Rough figures, taken from calculations and perturbed at random

Nb on Ge moving with a neighbouring V_Ge, q = -3 in GeO2 (rutile) was studied in approximate r2SCAN, where its kinetic barrier to long-range diffusion (along [0 0 1]) equals 4.35 eV.
Be atom at an interstitial site carrying total charge +2 in cuprite Cu2O was studied in approximate HSE06 (remark: In r2SCAN a form with the displaced host atom further from the guest, or the host further rearranged, lies up to 0.1 eV below the lowest compact form; The lowest form's or the saddle's largest moves, in the smaller cell and then in HSE06, add up to over 0.8 Å, so HSE06's value is less sure), where its rate-limiting migration barrier (in all three dimensions) equals 0.78 eV.
Br_int with charge -1 in Y3Al5O12 (garnet) was studied in approximate r2SCAN (remark: In r2SCAN a form with the displaced host atom further from the guest, or the host further rearranged, lies up to 0.9 eV below the lowest compact form), where its rate-limiting migration barrier (in all three dimensions) equals 1.68 eV.
Vanadium migration by the interstitial mechanism in SiGe (F-43m) (ordered zinc-blende, charge +2, unpaired electrons: 3) was studied in approximate hybrid DFT (HSE06), where its 3D migration energy barrier Em equals 1.75 eV.
Within approximate r2SCAN, interstitial Ni atoms [+1] in LaAlO3 (R-3c) (rhombohedral, unpaired electrons: 1) is found to have a migration barrier (in all three dimensions) of 2.22 eV.
Diffusing Cu interstitials in charge state +1 in GaN (wurtzite) was studied in approximate r2SCAN, where its activation energy for migration (within the (0 0 1) plane) equals 0.58 eV.
Within approximate r2SCAN, the interstitial He atom in charge state 0 in CaF2 (fluorite-type) is found to have an activation energy for migration (in all three dimensions) of 1.61 eV.
Mobile interstitial Cr carrying total charge +3 in bixbyite In2O3 (unpaired electrons: 3) was studied in approximate r2SCAN (remark: r2SCAN's barrier changed by -0.30 eV from the smaller supercell to the larger, so it may not be converged in the cell's size), where its diffusion barrier (in all three dimensions) equals 1.69 eV.